ML-r2SCAN predicts that Hf2PdGe (No. 139) has a luminous transmittance of a 10 nm thick film of 27.0 %. ML-r²SCAN+rVV10 predicts that La3BiO2 (Pmmn) has a luminous transmittance of a 10 nm thick film of 54.6 %. ML-r2SCAN predicts that Sc2RhAg (No. 123) has a luminous transmittance of a 10 nm thick film of 50.1 %. ML-r2SCAN predicts that Ti9Cu4Ge2Ru3 (No. 123) has a luminous transmittance of a 10 nm thick film of 21.1 %. ML-r2SCAN predicts that Y3Mg3ScAg2 (No. 134) has a luminous transmittance of a 10 nm thick film of 33.4 %. ML-r2SCAN gives W2Tc6ZnSi15 (I4mm) a luminous transmittance of a 10 nm thick film of 27.7 %. ML-r2SCAN predicts that Zr5Pb3I (P63/mcm) has a luminous transmittance of a 10 nm thick film of 27.0 %. ML-r2SCAN predicts that Pd5InAs (P4/mmm) has a luminous transmittance of a 10 nm thick film of 21.5 %.